Machine-learning estimates, not calculations

Pm-3m LuPd(100) on Fm-3m Rb2PtCl6(100) by surrogate r2SCAN+rVV10 (remark: this method failed a lab check: work of separation) => separation work 1.9 J/m²